Machine-learning estimates, not calculations

Q: What does surrogate r²SCAN+rVV10 give for a film of cubic PbTiO3(100) on CdTe(110)?
A: The work of separation (WoS) is 0.38 J/m^2.

Task: estimate the surrogate r²SCAN+rVV10 result for Pmc21 ScAlN2(110) [wurtzite (10-10)] on Pm-3m SrTiO3(110).
Answer: work of separation (WoS) 1.55 J/m^2

Q: What does surrogate r²SCAN+rVV10 give for a film of CuAu(001) on AlAs(110) (remark: this method failed a lab check: work of separation)?
A: The work of separation (WoS) is 1.89 J/m^2.

Task: estimate the surrogate r²SCAN+rVV10 result for a film of NdCd(110) on SrMg(100).
Answer: work of separation (WoS) 1.39 J/m^2

Q: What does surrogate r²SCAN+rVV10 give for a film of Mg(0001) on MnTiO3(01-12) (remark: this method failed a lab check: work of separation)?
A: The work of separation (WoS) is 1.22 J/m^2.

Task: estimate the surrogate r²SCAN+rVV10 result for a film of Mg(10-10) on FeSi2(010) (remark: this method failed a lab check: work of separation).
Answer: work of separation (WoS) 1.95 J/m^2

Task: estimate the surrogate r²SCAN+rVV10 result for Bi(0001) on anti-CdI2-type Nb2C(01−11) (remark: this method has passed no lab check, and failed one on pairs that react).
Answer: interfacial cleavage energy 1.51 J/m^2

Task: estimate the surrogate r²SCAN+rVV10 result for a film of Ag3Sn(021) on YCu5(10-10).
Answer: work of separation (WoS) 2.31 J/m^2

Q: What does surrogate r²SCAN+rVV10 give for a film of CuAu3(111) on Pt(100)?
A: The work of separation (WoS) is 3.25 J/m^2.

Q: What does surrogate r²SCAN+rVV10 give for a film of Ga(001) on hexagonal CdSe(0001)B (remark: this method failed a lab check: work of separation)?
A: The work of separation (WoS) is 0.88 J/m^2.

Q: What does surrogate r²SCAN+rVV10 give for a film of K3AuO(110) on Cu2ZnGeS4(001)?
A: The work of separation (WoS) is 0.83 J/m^2.

Task: estimate the surrogate r²SCAN+rVV10 result for a film of YZn(110) on Ru2Si(010).
Answer: work of separation (WoS) 3.53 J/m^2

Task: estimate the surrogate r²SCAN+rVV10 result for a film of CaWO4(101) on B6P(01-12).
Answer: work of separation (WoS) 1.05 J/m^2

Q: What does surrogate r²SCAN+rVV10 give for a film of TiSi2(001) [Fddd] on trigonal SiO2(10-10) (remark: this method failed a lab check: work of separation)?
A: The work of separation (WoS) is 2.51 J/m^2.

Q: What does surrogate r²SCAN+rVV10 give for a film of Sb(01-15) on Fe(110)?
A: The work of separation (WoS) is 2.3 J/m^2.

Task: estimate the surrogate r²SCAN+rVV10 result for a film of SiC(100) [F-43m] on Ag2BaGeS4(001).
Answer: work of separation (WoS) 2.2 J/m^2